1. NbNi$_{5}$Ga$_{4}$ in P4/mmm: ML-r2SCAN meta-GGA intraband plasma frequency 5.69 eV
2. Sr$_{2}$Ca(BO$_{3}$)$_{2}$(11-20) surface in R-3m: ML-r2SCAN meta-GGA surface energy σ 0.86 J m-2
3. Ga$_{4}$TeSe$_{3}$ in Cm: ML-r2SCAN meta-GGA average linear thermal expansion coefficient at room temperature 10.4 ppm/K
4. Mg(0001) on an YF$_{3}$(010) substrate: ML-r2SCAN+rVV10 with HSE06 band edges n-type Schottky barrier height 2.72 eV
5. CuMg$_{2}$Tl in Fm-3m, pair of Cu_Mg and Mg_Cu antisite defects, charge: 0: ML-r2SCAN meta-GGA close anti-site pair energy 0.39 eV
6. Sr$_{3}$Se$_{2}$Br$_{2}$ in R-3m, point defect Ag$_{\mathrm{Sr}}$: an ML model of the study of a defect (r2SCAN+rVV10, against HSE06's band edges, with one trapped carrier's self-interaction removed) (remark: further charges may be stable) ΔH$_{f}$ of the defect at E$_{F}$ = E$_{VBM}$ + E$_{g}$/2 in its most favorable growth limit 0.77 eV
7. PbHfO4 in P2/c: ML-r2SCAN meta-GGA hole effective mass 2.54 m_e
8. In0.25Ga0.75As0.25Sb0.75/GaSb on InAs0.375P0.625(001): ML-HSE06 + SOC (remark: this method failed a lab check) E$_{c}$(GaSb) - E$_{c}$(In$_{0.25}$Ga$_{0.75}$As$_{0.25}$Sb$_{0.75}$) 0.40 eV
9. a-Ta-Hf-La-O (cation ratio Ta:Hf:La = 55:24:21): ML-r2SCAN meta-GGA (remark: a learned potential made the glass) ε(0) 19.8
10. Sc$_{2}$InSn$_{3}$ in I4$_{1}$/amd: ML-r2SCAN meta-GGA intraband plasma frequency 4.01 eV
11. BaAgSb(0001) covered by Ti(10-11): ML-r2SCAN+rVV10 with HSE06 band edges (remark: this method failed a lab check) n-type Schottky barrier height 0.74 eV
12. amorphous Al84Sr16 oxynitride with 36% N: ML-HSE06 hybrid DFT (remark: a learned potential made the glass) estimated E$_{g}$ including tail states 3.66 eV
13. a-ZrO$_{2}$ covered by BaNb$_{3}$, interfacial oxygen 7 nm⁻²: ML-r2SCAN meta-GGA (remark: a learned potential made the glass; this method failed a lab check) effective work function (EWF) 3.51 eV
14. Sr$_{0.5}$Pb$_{0.5}$ZrO$_{3}$/Ba$_{0.5}$Ca$_{0.5}$SnO$_{3}$, (001) orientation, at the in-plane lattice constant of SrTiO$_{3}$: an ML model of a dielectric-dependent hybrid + SOC (remark: this method failed a lab check) E$_{v}$(Sr$_{0.5}$Pb$_{0.5}$ZrO$_{3}$) - E$_{v}$(Ba$_{0.5}$Ca$_{0.5}$SnO$_{3}$) 1.81 eV
15. CuMg$_{2}$AlSe$_{4}$ in Pmn2$_{1}$: ML-r2SCAN+rVV10 rigidity modulus 20.9 GPa
16. Sc$_{6}$MgRh$_{5}$(100) surface in Immm: ML-r2SCAN meta-GGA surface energy σ 1.53 J m-2